Machine-learning estimates, not calculations

tetragonal PaAs2(001)/cubic Mg3P2(100) interface; surrogate r2SCAN+rVV10 (remark: this method failed a lab check: work of separation); work of separation per unit area: 0.98 J/m^2
orthorhombic CaAg(001)/hexagonal Li3As(0001) interface; surrogate r2SCAN+rVV10 (remark: this method failed a lab check: work of separation); work of separation per unit area: 0.89 J/m^2
cubic perovskite KTaO3(110)/distorted antiperovskite Ca3AsN(100) interface; surrogate r2SCAN+rVV10; work of separation per unit area: 1.14 J/m^2
stannite-type Cu2CdGeTe4(001)/tetragonal Cu2CdSiTe4(001) interface; surrogate r2SCAN+rVV10; work of separation per unit area: 0.57 J/m^2
P63/mmc Tc(10-11) on P6/mmm YSi2(10-11); surrogate r2SCAN+rVV10; work of separation per unit area: 3.75 J/m^2
Be(0001) in contact with Sc2Si2O7(110); surrogate r2SCAN+rVV10 (remark: this method failed a lab check: a work of adhesion's change between two substrates); interface separation energy: 0.78 J/m^2
orthorhombic HfSi(001)/body-centered cubic Mo(110) interface; surrogate r2SCAN+rVV10; work of separation per unit area: 4 J/m^2
Fm-3m TaC(100) on Fd-3m Lu2Ti2O7(100); surrogate r2SCAN+rVV10 (remark: this method failed a lab check: work of separation); work of separation per unit area: 1.25 J/m^2
orthorhombic V6Si5(010)/α-Co2Si(001) interface; surrogate r2SCAN+rVV10; work of separation per unit area: 4.83 J/m^2
cubic NbC(100)/orthorhombic MgSiN2(100) interface; surrogate r2SCAN+rVV10 (remark: this method failed a lab check: work of separation); work of separation per unit area: 1.55 J/m^2
Fd-3m YRh2(100) on Fm-3m ThP(100); surrogate r2SCAN+rVV10; work of separation per unit area: 2.6 J/m^2
delafossite PtCoO2(0001)/CuAu-I-type MnPt(001) interface; surrogate r2SCAN+rVV10; work of separation per unit area: 5.78 J/m^2